Machine-learning estimates, not calculations

- fcc Cu(111)/cubic Tl2PtCl6(111): surrogate r²SCAN+rVV10 (remark: this method failed a lab check: work of separation) work of separation 1.11 J/m²
- trigonal CaSb2O6(10-12)/CsCl-type TlCl(100): surrogate r²SCAN+rVV10 work of separation 0.49 J/m²
- cubic TaIr3(100)/monoclinic CoGe(001): surrogate r²SCAN+rVV10 work of separation 4.85 J/m²
- orthorhombic CoGe2(110)/trigonal Ti2O(10-10): surrogate r²SCAN+rVV10 work of separation 4.51 J/m²
- hexagonal NbN(10-11)/tetragonal SnO2(100): surrogate r²SCAN+rVV10 (remark: this method failed a lab check: work of separation) work of separation 3.81 J/m²
- tetragonal NbPd3(101)/orthorhombic RuB2(100): surrogate r²SCAN+rVV10 work of separation 4.66 J/m²
- Pm-3m ThRh3(111) on Pm-3m HfIr3(111): surrogate r²SCAN+rVV10 work of separation 4.94 J/m²
- orthorhombic VB(001)/zircon-type NbBO4(100): surrogate r²SCAN+rVV10 (remark: this method failed a lab check: work of separation) work of separation 2.22 J/m²
- tetragonal Sn(110)/monoclinic LaNbO4(110): surrogate r²SCAN+rVV10 (remark: this method failed a lab check: work of separation) work of separation 0.55 J/m²
- β′-NbRu(101)/tetragonal Mo3B2(110): surrogate r²SCAN+rVV10 work of separation 5.5 J/m²
- I4/mmm TaNi2(110) on Im-3m Nb(110): surrogate r²SCAN+rVV10 work of separation 4.49 J/m²
- cubic Tl2PtCl6(110)/rhombohedral AlF3(10-14): surrogate r²SCAN+rVV10 work of separation 0.61 J/m²